Machine-learning estimates, not calculations

[ML-estimated r2SCAN+rVV10] cubic AgBr(100)/cubic Ge(110): work of separation = 0.9 J/m²
[ML-estimated r2SCAN+rVV10] P42/mnm IrO2(100) on P6222 CrSi2(10-10) (remark: this method failed a lab check: work of separation): work of separation = 4.4 J/m²
[ML-estimated r2SCAN+rVV10] cubic V(100)/orthorhombic Pd₇Se₄(010): work of separation = 4.3 J/m²
[ML-estimated r2SCAN+rVV10] cubic Fe(110)/monoclinic NbTe₂(101̄): work of separation = 1.8 J/m²
[ML-estimated r2SCAN+rVV10] hexagonal NbSi₂(101̄0)/tetragonal Ir₃Si(101): work of separation = 4.3 J/m²
[ML-estimated r2SCAN+rVV10] I-4 Cu2ZnSnS4(100) on Pna21 CdP2(110): work of separation = 0.7 J/m²
[ML-estimated r2SCAN+rVV10] hexagonal Ti₃Al(0001)/cubic SrTl(110): work of separation = 2.1 J/m²